Estimates from a network trained on simulations for materials that may not exist (not first-principles results):

ML-r2SCAN with hybrid band edges predicts that the Nb0.7Al0.3O2.2/InAlAs2 heterojunction (remark: a learned potential made the glass; this method failed a lab check) has a conduction band offset (CBO, the insulator relative to the semiconductor) of 0.60 eV.
ML-r2SCAN with hybrid band edges gives the Mg0.5Si0.5O1.29N0.14/SiGe3 heterojunction (remark: a learned potential made the glass; this method failed a lab check) a conduction band offset (CBO, the insulator relative to the semiconductor) of 2.93 eV.
ML-r2SCAN with hybrid band edges predicts that the Ga0.7Al0.3O1.09N0.27/SiGe3 heterojunction (remark: a learned potential made the glass; this method failed a lab check) has a conduction band offset (CBO, the insulator relative to the semiconductor) of 0.41 eV.
ML-r2SCAN with hybrid band edges predicts that amorphous Ca0.6Zr0.4O1.4 on InAs (remark: a learned potential made the glass; this method failed a lab check) has a conduction band offset (CBO, the insulator relative to the semiconductor) of 3.27 eV.
ML-r2SCAN with hybrid band edges predicts that the La0.6N0.4O1.9/GaN heterojunction (remark: a learned potential made the glass; this method failed a lab check) has a conduction band offset (CBO, the insulator relative to the semiconductor) of 1.61 eV.
ML-r2SCAN with hybrid band edges predicts that amorphous B0.8Ba0.2O1.4 on Ge7Sn (remark: a learned potential made the glass; this method failed a lab check) has a conduction band offset (CBO, the insulator relative to the semiconductor) of 4.01 eV.
ML-r2SCAN with hybrid band edges predicts that the Ga0.5Ti0.5O1.5N0.17/GaN heterojunction (remark: a learned potential made the glass; this method failed a lab check) has a conduction band offset (CBO, the insulator relative to the semiconductor) of 0.96 eV.
ML-r2SCAN with hybrid band edges gives the In0.7B0.3O1.09N0.27/GaN heterojunction (remark: a learned potential made the glass; this method failed a lab check) a conduction band offset (CBO, the insulator relative to the semiconductor) of -0.79 eV.
ML-r2SCAN with hybrid band edges gives the P2O5/GaP heterojunction (remark: a learned potential made the glass; this method failed a lab check) a conduction band offset (CBO, the insulator relative to the semiconductor) of 3.64 eV.
ML-r2SCAN with hybrid band edges predicts that the Hf0.6Ga0.4O1.31N0.33/GaN heterojunction (remark: a learned potential made the glass; this method failed a lab check) has a conduction band offset (CBO, the insulator relative to the semiconductor) of 1.23 eV.
ML-r2SCAN with hybrid band edges gives the La0.7Al0.3O1.5/Si heterojunction (remark: a learned potential made the glass; this method failed a lab check) a conduction band offset (CBO, the insulator relative to the semiconductor) of 1.98 eV.
ML-r2SCAN with hybrid band edges gives the Ti0.9Nb0.1O2.05/Ge heterojunction (remark: a learned potential made the glass; this method failed a lab check) a conduction band offset (CBO, the insulator relative to the semiconductor) of 1.07 eV.
ML-r2SCAN with hybrid band edges gives the Zn0.8Ti0.2O1.2/Si heterojunction (remark: a learned potential made the glass; this method failed a lab check) a conduction band offset (CBO, the insulator relative to the semiconductor) of -0.26 eV.
ML-r2SCAN with hybrid band edges predicts that the Ta0.7Sc0.3O2.2/SiGe heterojunction (remark: a learned potential made the glass; this method failed a lab check) has a conduction band offset (CBO, the insulator relative to the semiconductor) of 1.26 eV.
ML-r2SCAN with hybrid band edges gives the Zr0.9Y0.1O1.95/4H-SiC heterojunction (remark: a learned potential made the glass; this method failed a lab check) a conduction band offset (CBO, the insulator relative to the semiconductor) of 0.29 eV.
ML-r2SCAN with hybrid band edges gives the Y0.6Lu0.4S1.5/4H-SiC heterojunction (remark: a learned potential made the glass; this method failed a lab check) a conduction band offset (CBO, the insulator relative to the semiconductor) of -0.09 eV.
ML-r2SCAN with hybrid band edges predicts that the Zn0.8La0.2O1.1/GaN heterojunction (remark: a learned potential made the glass; this method failed a lab check) has a conduction band offset (CBO, the insulator relative to the semiconductor) of -0.15 eV.
ML-r2SCAN with hybrid band edges gives the Ti0.8P0.2O2.1/GaN heterojunction (remark: a learned potential made the glass; this method failed a lab check) a conduction band offset (CBO, the insulator relative to the semiconductor) of 1.01 eV.
ML-r2SCAN with hybrid band edges gives the Ti2Y2O7/InGaAs2 heterojunction (remark: a learned potential made the glass; this method failed a lab check) a conduction band offset (CBO, the insulator relative to the semiconductor) of 2.10 eV.
ML-r2SCAN with hybrid band edges gives amorphous Zr0.9Si0.1O1.71N0.19 on GaAs (remark: a learned potential made the glass; this method failed a lab check) a conduction band offset (CBO, the insulator relative to the semiconductor) of 1.43 eV.
ML-r2SCAN with hybrid band edges gives the Ga0.8Sr0.2O1.4/4H-SiC heterojunction (remark: a learned potential made the glass; this method failed a lab check) a conduction band offset (CBO, the insulator relative to the semiconductor) of -0.72 eV.
ML-r2SCAN with hybrid band edges gives the Ca2Y2O5/1L-WS2 heterojunction (remark: a learned potential made the glass; this method failed a lab check) a conduction band offset (CBO, the insulator relative to the semiconductor) of 3.06 eV.
ML-r2SCAN with hybrid band edges gives the Ta0.9Ga0.1O2.4/GaN heterojunction (remark: a learned potential made the glass; this method failed a lab check) a conduction band offset (CBO, the insulator relative to the semiconductor) of 1.31 eV.
ML-r2SCAN with hybrid band edges predicts that the B0.9Si0.1O1.13N0.28/4H-SiC heterojunction (remark: a learned potential made the glass; this method failed a lab check) has a conduction band offset (CBO, the insulator relative to the semiconductor) of 3.55 eV.